# Output of a DFT surrogate for known or invented materials (not calculations)

Formula  Space group  Case  Functional  Remark  (+/0) donor level above the valence band [eV]
Ag3NbS4  P-43m  W on Nb's site  ML-DD-RSH-CAM  further charges may be stable  1.50
MgHgS2  Pna2_1, orthorhombic  europium on the mercury site (Eu_Hg)  ML-r²SCAN with HSE06 band edges  further charges may be stable  0.88
Bi2SrO4  Pnma, orthorhombic  interstitial hydrogen (H_i)  ML-HSE  further charges may be stable  2.84
La2BaH8  Immm, orthorhombic  interstitial copper (Cu_i)  ML-HSE  further charges may be stable  2.31